Surrogate-model predictions

{"compound": "fcc Co(100) with a cubic YPt3(110) overlayer", "method": "ML-r2SCAN+rVV10", "work of separation [J/m²]": 3.8}
{"compound": "Pm-3m TmIn3(100) on P63/mmc Mg(0001)", "method": "ML-r2SCAN+rVV10", "work of separation [J/m²]": 1.5}
{"compound": "tetragonal CoSn2(100) with a hcp Os(10-10) overlayer", "method": "ML-r2SCAN+rVV10", "work of separation [J/m²]": 3}
{"compound": "P6/mmm AlB2(10-12) on R-3m B6P(10-11)", "method": "ML-r2SCAN+rVV10", "remark": "this method failed a lab check: work of separation", "work of separation [J/m²]": 2.7}
{"compound": "Fm-3m Rh(100) on Fd-3m MgIn2S4(100)", "method": "ML-r2SCAN+rVV10", "remark": "this method failed a lab check: work of separation", "work of separation [J/m²]": 2.4}
{"compound": "cubic Pd3Sn(100) with a tetragonal MoSi2(101) overlayer", "method": "ML-r2SCAN+rVV10", "work of separation [J/m²]": 4}
{"compound": "rhombohedral RbLuS2(0001) with an α-Mg3Sb2(10-11) overlayer", "method": "ML-r2SCAN+rVV10", "work of separation [J/m²]": 0.2}
{"compound": "tetragonal RbAlF4(001) with a L12 Ni3Si(110) overlayer", "method": "ML-r2SCAN+rVV10", "remark": "this method failed a lab check: work of separation", "work of separation [J/m²]": 0.2}